Estimated by a model fitted to DFT

{"compound": "monoclinic ZrO2", "space_group": "P21/c", "system": "Re–Be defect pair (Re_{Zr}–Be_{i})", "method": "surrogate hybrid DFT (HSE06)", "remark": "shallow levels aren't counted", "charge-state transition level (1-/2-) under the CBM [eV]": 0.37}
{"compound": "4H-SiC", "system": "In–Cl defect pair (In_{Si}–Cl_{i})", "method": "surrogate hybrid DFT (HSE06)", "E_bind (positive means attraction) for neutral defects [eV]": 3.51}
{"compound": "wurtzite GaN", "space_group": "P63mc", "system": "Sc on Ga's site next to interstitial Cu", "method": "surrogate hybrid DFT (HSE06)", "E_bind (positive means attraction) for Sc_{Ga}^0 + Cu_{i}^1+ ⇌ (Sc_{Ga}-Cu_{i})^1+ [eV]": 0.32}
{"compound": "ZnTe", "space_group": "F-43m", "system": "Hf–Te defect pair (Hf_{Zn}–Te_{i})", "method": "ML-estimated hybrid DFT (HSE06)", "E_bind (positive means attraction) for Fermi level at the conduction band minimum [eV]": 0.71}
{"compound": "zircon (ZrSiO4)", "system": "Ag–Mo defect pair (Ag_{Si}–Mo_{Zr})", "method": "ML-hybrid DFT (HSE06)", "E_bind (positive means attraction) for Fermi level at the valence band maximum [eV]": -0.13}
{"compound": "wurtzite AlN", "system": "Ga–Sc defect pair (Ga_{N}–Sc_{Al})", "method": "estimated hybrid DFT (HSE06)", "remark": "shallow levels aren't counted", "charge-state transition level (3+/2+) referenced to the VBM [eV]": 0.98}
{"compound": "C", "space_group": "Fd-3m", "system": "Sc on C's site next to a vacancy of C", "method": "surrogate hybrid DFT (HSE06)", "E_bind (positive means attraction) for Sc_{C}^1- + V_{C}^1- ⇌ (Sc_{C}-V_{C})^2- [eV]": 7.33}
{"compound": "B1 MgO", "system": "Mn–Se defect pair (Mn_{Mg}–Se_{O})", "method": "ML-hybrid DFT (HSE06)", "remark": "shallow levels aren't counted", "charge-state transition level (0/1-) referenced to the VBM [eV]": 5.55}